# Approximate values from a learned model for materials that may not exist (not first-principles results)

Q: What does ML-RPBE give for a (0001)-oriented intermetallic W2Be17 surface (R-3m, #166)?
A: The adsorption energy of atomic oxygen at the GGA-RPBE level is -1.93 eV.

Task: estimate the ML-r2SCAN result for intermetallic TaNiGaIr (Pmmm, #47).
Answer: E_f -0.44 eV/atom

Task: estimate the ML-r2SCAN result for Al2O3 covered by IrV, with 4.5 O/nm² at the interface (remark: a learned potential made the glass).
Answer: work of separation W_sep without relaxation 2.54 J m⁻²

Q: What does ML-r²SCAN+rVV10 with HSE06 band edges give for P42/mnm TaO2(110) on Fd-3m Si(100) (remark: this method failed a lab check)?
A: The n-SBH is 0.79 eV.

Q: What does ML-r²SCAN+rVV10 with HSE06 band edges give for Fm-3m SrS(100) on F-43m AlP(110)?
A: The valence-band edge of SrS above that of AlP is -0.51 eV.

Task: estimate the ML model of the study of adsorption in HSE06 (starting from r²SCAN's structures) result for a (112)-oriented Ni2Te5Ir6Pd3 surface (P-4m2, #115).
Answer: E_ads(S) from HSE06 -1.46 eV

Task: estimate the ML model of a dielectric-dependent hybrid + SOC result for β-AlGaO3/β-AlIn0.25Ga0.75O3 on β-AlGaO3(−201) (remark: this method failed a lab check).
Answer: conduction-band edge of β-AlIn0.25Ga0.75O3 above that of β-AlGaO3 -0.27 eV

Task: estimate the ML model of a dielectric-dependent hybrid + SOC result for Ca0.5Pb0.5TiO3/SrSn0.5Ti0.5O3 on K0.5Ag0.5TaO3(001) (remark: this method failed a lab check).
Answer: conduction-band edge of SrSn0.5Ti0.5O3 above that of Ca0.5Pb0.5TiO3 1.25 eV

Task: estimate the ML-GW (G0W0@r²SCAN) result for W9SeO30 (Pmma, #51).
Answer: estimated Eg 2.10 eV

Task: estimate the ML-r2SCAN result for CuTe on GaN(10-10).
Answer: interface energy E_int 1.57 J m⁻²

Task: estimate the ML-r²SCAN+rVV10 with HSE06 band edges result for an YMg(100) (Pm-3m)/SrF2(110) (Fm-3m) Schottky contact (remark: this method failed a lab check).
Answer: n-SBH 1.20 eV

Q: What does ML-r²SCAN, quasi-harmonic to first order give for intermetallic Mg5Be10V2Co4 (P2/c, #13)?
A: The mean linear thermal expansion coefficient at 300 K from r2SCAN is 11.8 ×10⁻⁶ K⁻¹.

Q: What does ML-RPBE give for the (001) surface of Fe2Ni4Si27 (P1)?
A: The E_ads of OOH (RPBE) is 2.88 eV.

Task: estimate the ML-r²SCAN+rVV10 result for CsIn2Al2Sb3S2 (P-4m2).
Answer: estimated Eg 0.79 eV

Task: estimate the ML-HSE06 result for Zr6FeB3 (P63mc).
Answer: estimated Eg 0.00 eV

Task: estimate the ML-r2SCAN result for Zr3Sn3O2 (Fm-3m).
Answer: estimated Eg 0.00 eV

Q: What does ML-r2SCAN give for a-Hf0.52Ta0.22La0.13Y0.13Ox (remark: a learned potential made the glass)?
A: The static dielectric constant is 20.1.

Q: What does ML-r2SCAN give for a neutral O vacancy in CaBa7Sc4Nb4O24 (P-43m) (O-rich)?
A: The formation energy E_f is 6.36 eV.

Q: What does ML-r²SCAN, quasi-harmonic to first order give for TiGe2N4 (R-3)?
A: The mean linear thermal expansion coefficient at 300 K from r2SCAN is 1.2 ×10⁻⁶ K⁻¹.

Q: What does ML-r2SCAN give for HfNb3Co8 (R3m)?
A: The plasma frequency is 2.65 eV.

Q: What does ML-r2SCAN give for the zinc magnesium oxide ZnMg5O6 (C2/m, #12)?
A: The electron effective mass is 0.36 mₑ.

Task: estimate the ML-r2SCAN result for a (001)-oriented intermetallic La5Zn5Ga2 surface (C2/m, #12).
Answer: workfunction 3.03 eV

Q: What does ML-r²SCAN on a learned potential's paths give for vacancy-mediated oxygen self-diffusion in Pd3SbO8 (R-3m, #166) (path: the easiest)?
A: The migration barrier is 1.84 eV.

Q: What does ML-r²SCAN+rVV10 with HSE06 band edges give for a F_S center in Cu2In2Te3S (C2, #5) (growth conditions most conducive to defect formation) (remark: further charges may be stable)?
A: The E_form (EF at midgap) is 1.46 eV.